A fitted model's guesses for real and hypothetical materials:

* orthorhombic MgNi5Cd2O8 (space group Cmmm, #65), (101) slab: an ML model of the study of adsorption in HSE06+D4 (starting from r2SCAN's structures) energy change on fluorine adsorption using the HSE06 hybrid functional with Grimme's D4 dispersion 0.84 eV
* CdZnTe2 (space group I-42d), Sb on Te's site: ML-HSE06 (remark: further charges may be stable) (1−/0) defect level above the top of the valence band 0.40 eV
* K0.5Na0.5SbO3/PbTiO3, (001) orientation, at the in-plane lattice constant of SrTiO3: an ML model of a dielectric-dependent hybrid + SOC (remark: this method failed a lab check) ΔEc (PbTiO3 relative to K0.5Na0.5SbO3) 1.82 eV
* hexagonal Y2Co9Ni3Bi2As6 (space group P-6m2, #187): ML-HSE06 estimated electronic band gap 0.00 eV